Surrogate-model predictions

| compound | space group | system | functional | binding energy of the complex formed via Lu_Hf(-1) + v_Hf(0) → Lu_Hf–v_Hf(-1) [eV] |
|---|---|---|---|---|
| monoclinic HfO2 | P21/c | Lu replacing a Hf atom paired with a vacancy on the Hf site | estimated HSE06 | 0.25 |